Estimates, from a fitted model

Table. ML-estimated band-gap energy [eV].
RbNb3Se2S12, 1.6
BaLa2Zr3O10 [C222], 4.8
Bi2CuAgSe4, 0.53
AgAsPbSe3, 1.3
Sr3As14, 1.1
Nb0.4Ta1.6FeO6, 2.0
RbEr2As0.95In0.05S7, 2.4
ordered Zn0.125Hg0.875O, 2.2
Rb3Na2NbPd3S8, 1.7
GdNdO4, 4.6
Na0.88Ti3.65Co0.35O8, 2.2
Ba2Al3Si3HO13, 6.8
K2CoO2, 2.3
Cu0.85K0.15BiSCl2 [Cmcm], 1.2
MnMg(CN2)2, 3.6
CrCoH4PO9, 2.0